Surrogate-model predictions

With ML-predicted r2SCAN+rVV10, we obtain for Li(110) in contact with TiC(001) (rock salt type) (remark: this method has passed no lab check, and failed one on pairs that react) a work of separation of 1.78 J/m^2.
Calculations on rhombohedral LiPb(11-20) deposited on C49 ZrSi2(021) with ML-predicted r2SCAN+rVV10 yield a work of separation of 1.22 J/m^2.
Calculations on cubic LaMg(111) deposited on body-centered cubic Li(111) with ML-predicted r2SCAN+rVV10 yield a work of separation of 1.28 J/m^2.
Calculations on tetragonal V3B2(100) deposited on orthorhombic Sr3P4(110) with ML-predicted r2SCAN+rVV10 (remark: this method failed a lab check: work of separation) yield a work of separation of 2.78 J/m^2.